Machine-learning estimates, not calculations

## cubic diamond (C), germanium at a substitutional site next to fluorine at a substitutional site
estimated HSE06 results
binding energy (> 0 is attractive) for (F_C-Ge_C) (q = +1) from F_C (q = +1) + Ge_C (q = 0): 2.31 eV

## 4H-SiC in P63mc, Li on C's site next to interstitial H
ML-HSE06 results
binding energy (> 0 is attractive) for (Li_C-Hᵢ) (q = 0) from Li_C (q = -1) + Hᵢ (q = +1): 2.51 eV

## Ga2O3 in C2/m, N migration by the interstitial mechanism, β-phase, charge -1
ML-predicted r²SCAN results
migration barrier: 1.31 eV

## HfO2 in Pca21, Br migration by the interstitial mechanism, polar orthorhombic, charge +3
estimated r²SCAN results
migration barrier: 1.56 eV

## h-BN, nickel interstitial next to iodine at the nitrogen position
ML-HSE06 results
remark: shallow levels aren't counted
E_CBM - E(+1/+2): 3.28 eV

## bixbyite In₂O₃ in #206, yttrium at the indium position next to gallium at the oxygen position
surrogate HSE06 results
binding energy (> 0 is attractive) for (Ga_O-Y_In) (q = 0) from Ga_O (q = 0) + Y_In (q = 0): 0.05 eV

## cuprite (Cu₂O), vacancy on the copper sublattice next to lanthanum at the copper position
ML-predicted HSE06 results
binding energy (> 0 is attractive) for Fermi energy at the conduction band edge: 0.76 eV

## rutile TiO2 in P42/mnm, F on O's site next to N on O's site
estimated HSE06 results
remark: shallow levels aren't counted
E_CBM - E(+6/+8): 2.9 eV